Within ML-PBEsol+U, Cu3ReS2O12 [No. 60] is found to have a highest polar LO phonon frequency of 1181 cm⁻¹.
Within ML-r2SCAN+rVV10 and r2SCAN, GaAsSe3 [Cmc21] is found to have a highest polar LO phonon frequency of 288 cm⁻¹.
Y2NiO4 [No. 138] was studied in ML-PBEsol+U, where its highest polar LO phonon frequency equals 687 cm⁻¹.
Within ML-r2SCAN+rVV10 and r2SCAN, Al2GeTe2 [No. 156] is found to have a highest polar LO phonon frequency of 392 cm⁻¹.
CoGeF6 [No. 148] was studied in ML-r2SCAN+U and HSE06, where its highest polar LO phonon frequency equals 694 cm⁻¹.
Ba8Te4Se3S [R-3m] was studied in ML-r2SCAN and r2SCAN+rVV10, where its highest polar LO phonon frequency equals 189 cm⁻¹.
Within ML-r2SCAN+rVV10 and r2SCAN, Cs3Sb [No. 194] is found to have a highest polar LO phonon frequency of 120 cm⁻¹.
K7Ta(CrO4)6 [No. 148] was studied in ML-r²SCAN, where its highest polar LO phonon frequency equals 1049 cm⁻¹.
Within ML-r2SCAN and HSE06, EuGa3(YO3)4 [No. 5] is found to have a highest polar LO phonon frequency of 696 cm⁻¹.
Within ML-r2SCAN and r2SCAN+rVV10, ordered Sr0.5Ca0.5As [No. 12] is found to have a highest polar LO phonon frequency of 241 cm⁻¹.
B2Ag2O2TeS [No. 99] was studied in ML-r²SCAN, where its highest polar LO phonon frequency equals 1220 cm⁻¹.
Within ML-r2SCAN+U and HSE06, Mg2CuTeO6 [No. 1] is found to have a highest polar LO phonon frequency of 772 cm⁻¹.
Lu2CuO4 [No. 138] was studied in ML-PBEsol+U, where its highest polar LO phonon frequency equals 653 cm⁻¹.
Within ML-r2SCAN+rVV10 and r2SCAN, TaTl4Te2O3F11 [No. 63] is found to have a highest polar LO phonon frequency of 865 cm⁻¹.
Within ML-r2SCAN+rVV10 and r2SCAN, Ti2Co2SnSe [No. 115] is found to have a highest polar LO phonon frequency of 346 cm⁻¹.
Within ML-r2SCAN+U and HSE06, Mn2TiTeO6 [No. 1] is found to have a highest polar LO phonon frequency of 757 cm⁻¹.
NiBi2Nb2O9 [Cmc21] was studied in ML-r²SCAN, where its highest polar LO phonon frequency equals 859 cm⁻¹.
Fr3OsO4 [No. 139] was studied in ML-r2SCAN and HSE06, where its highest polar LO phonon frequency equals 793 cm⁻¹.
CrUO4 [No. 60] was studied in ML-r2SCAN+U and HSE06, where its highest polar LO phonon frequency equals 749 cm⁻¹.
Within ML-r²SCAN, Zr2O(AsO4)2 [No. 64] is found to have a highest polar LO phonon frequency of 1064 cm⁻¹.
Within ML-r²SCAN, Li2TaNbO6 [P4mm] is found to have a highest polar LO phonon frequency of 960 cm⁻¹.
Rb3Gd2Br9 [R-3c] was studied in ML-r2SCAN and r2SCAN+rVV10, where its highest polar LO phonon frequency equals 207 cm⁻¹.
SrSn2Cl6·5H2O [No. 15] was studied in ML-r²SCAN, where its highest polar LO phonon frequency equals 3768 cm⁻¹.
Within ML-r²SCAN, CuSc5Se8 [No. 216] is found to have a highest polar LO phonon frequency of 307 cm⁻¹.
Na2Ti4SnPd3O17 [No. 62] was studied in ML-r²SCAN, where its highest polar LO phonon frequency equals 853 cm⁻¹.
Within ML-PBEsol+U, CuNb2O6 [Pbcn] is found to have a highest polar LO phonon frequency of 884 cm⁻¹.
KIn2P2 [P63/mmc] was studied in ML-r2SCAN and r2SCAN+rVV10, where its highest polar LO phonon frequency equals 311 cm⁻¹.
Within ML-r²SCAN, Ho2Sn2O7 [No. 227] is found to have a highest polar LO phonon frequency of 709 cm⁻¹.
Within ML-r²SCAN, ordered Sr0.5Ca3.5MgO5 [No. 40] is found to have a highest polar LO phonon frequency of 614 cm⁻¹.
Within ML-r2SCAN+U and HSE06, ZnCrO(PO4) [C2/c] is found to have a highest polar LO phonon frequency of 1158 cm⁻¹.
Be3Mn4Ge3O12C [P-43n] was studied in ML-r2SCAN+U and HSE06, where its highest polar LO phonon frequency equals 1015 cm⁻¹.
Within ML-r²SCAN, Mg2HgSe3 [No. 43] is found to have a highest polar LO phonon frequency of 326 cm⁻¹.